Estimated by a model fitted to DFT

formula  method  remark  result
cubic niobium carbide (100)/cubic indium phosphide (110)  surrogate r2SCAN+rVV10  this method failed a lab check: work of separation  ideal work of separation (W_sep) 0.83 J m⁻²
Pd(001) on Ga-ended Ti2GaC(0001) (211 MAX structure)  surrogate r2SCAN+rVV10  this method has passed no lab check, and failed one on pairs that react  separation work 4.58 J m⁻²